Estimated by a model fitted to DFT

compound & symmetry & system & theory & remark & result \\
\hline
sinoite (Si2N2O) & - & Sn_Si substitution beside antimony replacing a silicon atom & ML-estimated HSE06 & shallow levels aren't counted & -1/-3 charge-state transition energy above the VBM 5.43 eV \\
rutile GeO2 & - & complex of As substituting for O and a Cu_i interstitial & ML-predicted HSE06 & - & binding energy (positive if they attract) (between neutral defects) 2.54 eV \\
zinc-blende BN & - & nearest-neighbour pair of the Mn_i defect and the Al-on-B substitution & surrogate HSE06 & shallow levels aren't counted & thermodynamic charge transition level (0/-1) from the valence band 5.17 eV \\
zinc-blende GaP & - & Se on the P sublattice as a nearest neighbour of substitutional Be on the Ga site & surrogate HSE06 & - & complex binding energy with E_F at mid-gap 0.61 eV \\
α-Al2O3 & - & Si on the O sublattice in the first coordination shell of an interstitial Co atom & ML-estimated HSE06 & - & binding energy (positive if they attract) (Si_O(0) + Co_i(+2) → Si_O–Co_i(+2)) 1.61 eV \\
baddeleyite (ZrO2) & - & single Zr vacancy adjacent to C at a site normally held by O & ML-estimated HSE06 & - & pair binding energy for a Fermi level at the conduction band's bottom -1.48 eV \\
zinc-blende GaAs & - & nearest-neighbor pair of Lu replacing a Ga atom and a F_As substitution & estimated HSE06 & - & binding energy, neutral complex from neutral partners 1.08 eV \\
silicon & - & F atom at an interstitial site paired with a Ni_i interstitial & ML-estimated HSE06 & - & complex binding energy, F_i(+1) + Ni_i(0) → F_i–Ni_i(+1) 0.21 eV \\
β-Ga2O3 & - & C-on-O substitution directly beside Na occupying one Ga site & ML-HSE06 & - & binding energy (positive if they attract) (C_O(+2) + Na_Ga(-2) → C_O–Na_Ga(0)) 2.12 eV \\
hexagonal GaN & - & nearest-neighbor pair of a Co_i interstitial and Lu at a Ga site & ML-predicted HSE06 & - & binding energy evaluated at mid-gap 0.24 eV \\
4H-SiC & - & P on Si's site next to interstitial Fe & ML-predicted HSE06 & shallow levels aren't counted & transition level above valence band (+1/0) 3.08 eV \\
low quartz (SiO₂) & - & defect pair of a vanadium interstitial and a S dopant on an O site & ML-predicted hybrid DFT (HSE06) & - & pair binding energy (EF at the VBM, isolated defects minus complex) -1.29 eV \\
Y2O3 & Ia-3 & interstitially diffusing Pt, q = +1, bixbyite & ML-predicted r2SCAN & - & kinetic barrier to long-range diffusion 1.13 eV \\
2H-MoS2 & P63/mmc & nearest-neighbor pair of substitutional Re on the Mo sublattice and Nb replacing a Mo atom & ML-predicted HSE06 & - & complex binding energy with E_F at the valence band's top 0.35 eV \\
diamond-cubic Ge & - & complex of a Ba_Ge substitution and substitutional zinc on the germanium sublattice & surrogate HSE06 & - & binding energy associated with Ba_Ge(0) + Zn_Ge(-2) → Ba_Ge–Zn_Ge(-2) 0.9 eV \\
rhombohedral LaAlO3 & - & W at a La site beside Mg substituting for Al & estimated HSE06 & - & reaction energy gain for Mg_Al(-1) + W_La(+2) → Mg_Al–W_La(+1) 0.59 eV \\
hafnon, HfSiO4 & - & complex of As substituting for O and a Be atom occupying a Si site & ML-HSE06 & shallow levels aren't counted & +1/0 level, VBM-referenced 2.93 eV \\
monoclinic HfO2 & P21/c & F substituting for O paired with interstitial Li & ML-predicted HSE06 & - & complex binding energy, F_O(-1) + Li_i(-1) → F_O–Li_i(-2) 0.57 eV \\
InGaZnO4 & P2/m & As_int(+5), ordered crystalline & ML-estimated r2SCAN & - & long-range migration barrier 1.97 eV \\
bulk 2H-WS2 & - & interstitial Ge atoms carrying total charge 0 & ML-predicted r2SCAN & - & energy barrier for diffusion (excluding formation) 0.93 eV \\
cubic diamond (C) & - & nearest-neighbor pair of an extra, interstitial H atom and a F_i interstitial & ML-HSE06 & - & binding energy associated with F_i(-1) + H_i(-1) → F_i–H_i(-2) -0.6 eV \\
bixbyite In2O3 & - & nearest-neighbour pair of a single Mo atom replacing In and a single K atom replacing In & ML-predicted HSE06 & - & binding energy (attraction positive) for K_In(-2) + Mo_In(+3) → K_In–Mo_In(+1) 2.47 eV \\
zinc-blende InP & - & Ti_In substitutional defect next to the P vacancy & estimated HSE06 & shallow levels aren't counted & thermodynamic charge transition level (+1/0) from the valence band 0.93 eV \\
β-Si3N4 & - & interstitial Li atom next to a single Li atom replacing Si & ML-predicted HSE06 & - & binding energy of the complex formed via Li_Si(0) + Li_i(+1) → Li_Si–Li_i(+1) 0.95 eV \\
zinc-blende ZnTe & - & interstitially diffusing Pd [+1] & ML-predicted HSE06 & - & hopping barrier for long-range diffusion 0.26 eV \\
orthorhombic YF3 & - & N interstitial, q = -1 & estimated r2SCAN & - & long-range migration barrier 0.85 eV \\
zinc-blende ZnS & - & La_Zn-N_i pair & ML-HSE06 & - & binding energy (positive if they attract) (La_Zn(+1) + N_i(0) → La_Zn–N_i(+1)) 0.33 eV \\
A-La2O3 & - & Cu on La's site next to Si on La's site & ML-predicted HSE06 & shallow levels aren't counted & CBM-referenced depth of ε(+2/+1) 4.84 eV \\
zinc-blende ZnSe & - & 1NN complex of substitutional P on the Zn site with one Zr atom in place of a host Zn atom & ML-predicted HSE06 & - & association energy for P_Zn(+1) + Zr_Zn(+2) → P_Zn–Zr_Zn(+3) -0.44 eV \\
HfZrO4 & Pc & nearest-neighbour pair of P substituting for O and a single Ga atom replacing Hf, an ordered alloy & ML-HSE06 & - & binding energy of the complex formed via Ga_Hf(-1) + P_O(+3) → Ga_Hf–P_O(+2) 2.37 eV \\
rock-salt MgO & - & Ti_Mg bound to a nearest-neighbour Mg vacancy in the -2 charge state & ML-r2SCAN & - & migration barrier 2.52 eV \\